Estimates for ideal, clean interfaces

We ran ML-r2SCAN+rVV10 on Fm-3m RbF(100) on P-43m Cu3NbSe4(100) and found that its work of separation W_sep is 0.59 J m⁻².

We ran ML-r2SCAN+rVV10 on P63/mmc Ta2AlC(0001) on Pnma BaI2(100) (remark: this method failed a lab check: work of separation) and found that its work of separation W_sep is 0.92 J m⁻².

We ran ML-r2SCAN+rVV10 on BaAgSb(0001) [P6₃/mmc] covered by ZnPdF₆(0001) [R3̄] and found that its work of separation W_sep is 2.36 J m⁻².

When TaC(100) [Fm3̄m] covered by NbRh₃(100) [Pm3̄m] is calculated with ML-r2SCAN+rVV10, the work of separation W_sep is 3.59 J m⁻².

When TaC(100) [Fm3̄m] covered by Mo₂N(101) [I4₁/amd] is calculated with ML-r2SCAN+rVV10, the work of separation W_sep is 3.67 J m⁻².

When MgF₂(110) [P4₂/mnm] covered by PbSe(110) [Fm3̄m] is calculated with ML-r2SCAN+rVV10, the work of separation W_sep is 0.32 J m⁻².

We ran ML-r2SCAN+rVV10 on OsSi(100) [P2₁3] covered by MoO₂(001) [P4₂/mnm] (remark: this method failed a lab check: work of separation) and found that its work of separation W_sep is 3.06 J m⁻².

When CaPtF₆(011̄2) [R3̄] covered by LaPd₃(111) [Pm3̄m] is calculated with ML-r2SCAN+rVV10 (remark: this method failed a lab check: work of separation), the work of separation W_sep is 2.04 J m⁻².

When SrZn₂P₂(101̄1) [P3̄m1] covered by Hf₃Si₂(111) [P4/mbm] is calculated with ML-r2SCAN+rVV10 (remark: this method failed a lab check: work of separation), the work of separation W_sep is 1.72 J m⁻².

When TiSi₂(001) [Fddd] covered by BaAg₂(011) [Imma] is calculated with ML-r2SCAN+rVV10, the work of separation W_sep is 1.42 J m⁻².

We ran ML-r2SCAN+rVV10 on CoCr₂O₄(100) [Fd3̄m] covered by VB(010) [Cmcm] (remark: this method failed a lab check: work of separation) and found that its work of separation W_sep is 4.02 J m⁻².

We ran ML-r2SCAN+rVV10 on CaCl₂(110) [Pnnm] covered by RbHoS₂(101̄4) [R3̄m] and found that its work of separation W_sep is 0.65 J m⁻².